Machine-learning estimates, not calculations

[ML-r2SCAN+rVV10] CoAl(110) on ZrO2(110) (polar orthorhombic hafnia structure) (remark: this method failed a lab check: a work of adhesion's change between two substrates): interfacial work of separation = 1.8 J m-2